Machine-learning estimates, not calculations

Calculations on a nearest-neighbor pair of a N interstitial and a Be_C substitution in 4H-SiC [P63mc] with estimated HSE06 yield a binding energy with pair and constituents neutral of 3.08 eV.
Calculations on interstitial Cl next to interstitial Co in silicon with ML-predicted HSE06 yield a binding energy (positive if they attract) (Cl_i(0) + Co_i(0) → Cl_i–Co_i(0)) of 0.93 eV.
With ML-estimated HSE06, we obtain for Sr on Sn's site next to interstitial K in litharge-type SnO a binding energy (positive if they attract) (Sr_Sn(0) + K_i(+1) → Sr_Sn–K_i(+1)) of 0.07 eV.
With ML-HSE06, we obtain for a complex of W at a Ga site and substitutional Zr on the In sublattice in crystalline InGaZnO4, with Ga and Zn ordered in rows an energy lowering upon pairing, W_Ga(+3) + Zr_In(+1) → W_Ga–Zr_In(+4) of -0.62 eV.
Calculations on the Ca_Si-N_i pair in α-quartz SiO2 with surrogate HSE06 yield an association energy for Ca_Si(-1) + N_i(+1) → Ca_Si–N_i(0) of 3.44 eV.
Calculations on the Ni-on-Zr substitution paired with the Sc-on-Zr substitution at nearest-neighbour distance in monoclinic ZrO2 with estimated HSE06 yield a binding energy, neutral complex from neutral partners of 0.57 eV.
With surrogate HSE06, we obtain for Se on O's site next to a vacancy of Ge in rutile GeO2 (remark: shallow levels aren't counted) a distance of the -3/-4 level below the conduction band of 0.75 eV.
With surrogate HSE06, we obtain for Mg on Ga's site next to P on O's site in β-Ga2O3 (remark: shallow levels aren't counted) a location of ε(0/-1) above the valence band edge of 3.06 eV.
Calculations on a Si interstitial beside a Zn_Si substitution in β-Si3N4 with estimated HSE06 (remark: shallow levels aren't counted) yield an energy of the -1/-2 transition above the valence band top of 4.67 eV.
Calculations on Ge migration by the interstitial mechanism in ZnSe [F-43m] (zinc-blende, charge 0) with ML-predicted HSE06 yield a migration barrier of 0.62 eV.
Calculations on the 0 state of interstitial Mn in α-Al2O3 with surrogate HSE06 yield an energy barrier for diffusion (excluding formation) of 2.36 eV.
Calculations on Co migration by the interstitial mechanism in YF3 [Pnma] (orthorhombic, charge +3) with estimated r2SCAN yield a hopping barrier for long-range diffusion of 1.96 eV.
With ML-estimated HSE06, we obtain for Zr at an Al site beside I replacing a N atom in wurtzite AlN [P63mc] (remark: shallow levels aren't counted) a ε(+3/+2) measured down from the conduction band edge of 2.49 eV.
Calculations on Co(i), q = 0 in CdTe [F-43m] (zinc-blende) with ML-r2SCAN yield a long-range migration barrier of 0.39 eV.
Calculations on N on the O sublattice as a nearest neighbour of the F-on-O substitution in cubic Sc2O3 with ML-predicted HSE06 yield a binding energy (positive if they attract) (F_O(+1) + N_O(+4) → F_O–N_O(+5)) of -0.92 eV.
Calculations on the Ag-on-Ga substitution directly beside Se at a site normally held by As in zinc-blende GaAs [F-43m] with estimated HSE06 (remark: shallow levels aren't counted) yield a transition level above valence band (0/-1) of 0.29 eV.